# Predictions of a model fitted to DFT for real and hypothetical materials

Task: estimate the ML-DFT-r2SCAN result for Sc$_{6}$Cr$_{2}$PdC [#221].
Answer: ρ(300 K) 107 μΩ cm